Surrogate-model predictions for materials that may not exist (not first-principles results).

ML-r2SCAN+rVV10 run on C8H7BrO2 in P2_1, No. 4 finished: E_f = -0.20 eV/atom
ML-r2SCAN+rVV10 with HSE06 band edges run on tetragonal MnO2(100) with an orthorhombic W2C(101) overlayer (remark: this method failed a lab check) finished: electron injection barrier = 0.23 eV
ML-hybrid DFT (HSE06) run on AlN in P63mc, interstitial N (remark: further charges may be stable) finished: (+/0) donor level above the valence band = 2.26 eV
ML-r2SCAN+rVV10 run on Hg2ZnAsSe4 in I-42m finished: estimated band gap = 0.00 eV
ML-DFT (r2SCAN) run on a-SiO2/(Zr,Pr)Ox/a-HfO2 (Zr:Pr = 75:25 in the interlayer) (remark: a learned potential made the glass; this method failed a lab check; the HfO2 is largely crystalline) finished: Vt shift = -0.240 V
ML-DFT (r2SCAN) run on NiAl3 (nickel trialuminide) in P4/mmm, No. 123, (103) surface finished: surface formation energy = 1.17 J/m²
ML-DFT (r2SCAN) run on LiAgSn2Ge2P6 in Imm2, No. 44 finished: K0 = 63 GPa
ML-DFT (r2SCAN) run on SmY2TiIr2 in Cmc2_1, No. 36 finished: bare plasma frequency ωpl = 2.08 eV
ML-r2SCAN+rVV10 run on Si3Zr2Se in P-3m1, No. 164, (10-11) surface finished: work function φ = 4.54 eV
ML-r2SCAN+rVV10 run on Sc–Te–O glass (23.5 at.% Sc, 13.8 at.% Te and 62.8 at.% O) (remark: a learned potential made the glass) finished: mass density ρm = 4.58 g/cm3
ML-r2SCAN with HSE06 band edges run on RhSi–CdS(10-10) interface (remark: this method failed a lab check) finished: electron injection barrier = 0.36 eV
ML-DFT (r2SCAN) run on Ti3MoGe2 in P-6m2, No. 187 finished: bare plasma frequency ωpl = 3.05 eV
ML-DFT (r2SCAN) run on a-SiO2/(Ho,Ce)Ox/a-HfO2 (Ho:Ce = 75:25 in the interlayer) (remark: a learned potential made the glass; this method failed a lab check; the HfO2 is largely crystalline) finished: Vt shift = -0.411 V
ML-r2SCAN+rVV10 run on amorphous Ga14Te86 (remark: a learned potential made the glass) finished: formation energy = -0.02 eV/atom
ML-DFT (r2SCAN) run on TlAgMgF6 in P4_2nm, No. 102 finished: effective mass of a hole (m*h) = 7.2 m_e
ML-r2SCAN+rVV10 run on amorphous Al89Pd11 oxynitride with 69% N (remark: a learned potential made the glass) finished: mass density ρm = 3.58 g/cm3
ML-DFT (r2SCAN) run on TiTaRuAl in P-4, No. 81 finished: estimated band gap = 0.00 eV
ML-r2SCAN+rVV10 run on non-crystalline LaP (atomic ratio La:P = 69:31) (remark: a learned potential made the glass) finished: formation energy = -0.89 eV/atom
ML-r2SCAN+rVV10 run on Si–Ba–P–O glass (19.6 at.% Si, 14.7 at.% Ba, 3.4 at.% P and 62.3 at.% O) (remark: a learned potential made the glass) finished: formation energy = -3.11 eV/atom
ML-DFT-PBEsol run on Ca2Ag3Ge2 in C2/m finished: E_f = -0.38 eV/atom
ML-optB88-vdW run on Mo4Si2N7 in R3m, No. 160 finished: estimated band gap = 0.00 eV
ML-DFT (r2SCAN) run on Au3Fe on top of amorphous ZrO2 (remark: a learned potential made the glass; this method failed a lab check) finished: effective workfunction Φ_eff = 4.64 eV
an ML model of the study of adsorption in HSE06+D4 (starting from r2SCAN+rVV10's structures) run on SnGe7P16 in C2/m, (001) surface finished: E_ads of H2O (HSE06+D4) = -0.42 eV
ML-DFT (r2SCAN) run on Ca2TaMoO6 in P21/c, Mo and Ta on each other's sites, charge: 0 finished: close anti-site pair energy = 0.42 eV